SnPd<sub>3</sub> (Pm-3m) by ML-DFT (r2SCAN) → average linear thermal expansivity at T = 300 K 14.3 ×10⁻⁶ K⁻¹
AlCoBeO<sub>4</sub> (P4<sub>1</sub>22) by ML-r²SCAN, quasi-harmonic to first order → mean linear thermal expansion coefficient at 300 K from r2SCAN 5.1 ×10⁻⁶ K⁻¹
elemental antimony (Fm-3m) by ML-DFT (r2SCAN) → average linear thermal expansivity at T = 300 K 17.8 ×10⁻⁶ K⁻¹
Pt<sub>3</sub>Si (Pmmn) by ML-r²SCAN, quasi-harmonic to first order → mean linear thermal expansion coefficient at 300 K from r2SCAN 10.4 ×10⁻⁶ K⁻¹
Be3Zn5SeS7 (P2/m) by ML-DFT (r2SCAN) → average linear thermal expansivity at T = 300 K 7.4 ×10⁻⁶ K⁻¹
La<sub>6</sub>Zn<sub>23</sub>Ga<sub>5</sub>Ge<sub>2</sub>Bi<sub>2</sub> (P1) by ML-r²SCAN, quasi-harmonic to first order → mean linear thermal expansion coefficient at 300 K from r2SCAN 17.1 ×10⁻⁶ K⁻¹
BaSrCdAsP (Cmc21) by ML-r²SCAN+rVV10 → average linear thermal expansivity at T = 300 K 12.9 ×10⁻⁶ K⁻¹
Ga<sub>3</sub>Zn<sub>4</sub>Al<sub>3</sub>La<sub>2</sub> (Cccm) by ML-r²SCAN, quasi-harmonic to first order → mean linear thermal expansion coefficient at 300 K from r2SCAN 16.2 ×10⁻⁶ K⁻¹
Bi<sub>3</sub>Ca<sub>5</sub> (P6<sub>3</sub>/mcm) by ML-r²SCAN+rVV10, quasi-harmonic to first order → mean linear thermal expansion coefficient at 300 K from r2SCAN 17.2 ×10⁻⁶ K⁻¹
B₂ErHf₅ (Immm) by ML-r²SCAN, quasi-harmonic to first order → mean linear thermal expansion coefficient at 300 K from r2SCAN 6.8 ×10⁻⁶ K⁻¹
F₁₂Fe₂KLi₂Rb₃ (Pn3̄m) by ML-r²SCAN, quasi-harmonic to first order → mean linear thermal expansion coefficient at 300 K from r2SCAN 36.3 ×10⁻⁶ K⁻¹
Ti2Zn2B3 (P-3m1) by ML-r²SCAN+rVV10, quasi-harmonic to first order → mean linear thermal expansion coefficient at 300 K from r2SCAN 9.9 ×10⁻⁶ K⁻¹